Output of a DFT surrogate (not first-principles results)

Ta₂Fe₃Li (space group No. 166) was studied in ML-r²SCAN, where its G-modulus equals 86 GPa.
Within ML-HSE, FeBiS₄ (space group No. 88) is found to have a formation energy per atom of -0.25 eV atom⁻¹.